Estimated by a model fitted to DFT

crystal  system  theory  remark  result
alpha-quartz GeO2  Mn on Ge's site next to interstitial Cl  estimated HSE06  shallow levels aren't counted  energy of the +2/+1 transition above the valence band top 1.16 eV
rutile (TiO2)  nearest-neighbour configuration of Li on the Ti sublattice and the Fe interstitial  estimated HSE06  shallow levels aren't counted  transition level below conduction band (-1/-2) 1.21 eV
zinc-blende CdTe  interstitial Mn beside Sc on the Cd site  ML-HSE06  -  binding energy with pair and constituents neutral 0.16 eV
4H-SiC  Fe on the Si sublattice next to Pt occupying one Si site  ML-HSE06  -  fixed-charge binding energy (q = -3) -0.56 eV